Estimates, from a fitted model

For each compound: ML-estimated atomic volume Ω [Å³]; ML-estimated θ_D [K]; ML-estimated bulk modulus [GPa]; ML-estimated highest phonon frequency ω_max [meV]
Nb0.6Pt0.4 is 16.66 306 244 32
Mg2Si4Ru5 is 13.92 416 191 56
ScI3 is 38.3 134 13.9 31
Sb2Te2SeO10 is 14.52 277 41.1 110
Zr3Au8 is 17.83 225 155 23
Cu0.85C0.15WO4 is 11.74 351 108 150
BaPrCo2O5 is 12.88 375 120 75
Sr3Ti2P4O3 is 18.30 331 74 77
Zr3FeSi4 is 16.21 500 152 53
FeSbH2F10 is 12.93 259 18.6 200
CsLi(NH2)2 is 12.31 280 18.7 370
SrFe4Te4Cl2O12 is 16.05 290 52 93
Cs2P2PbSe3O7 is 21.4 201 22.6 130
Rb4Sc6Hg3Pd2Se16 is 25.8 193 41.5 35
K9Mg6C8O24F5 (space group Pmn21) is 12.93 445 54 180
BaNbS3 is 23.3 234 57 50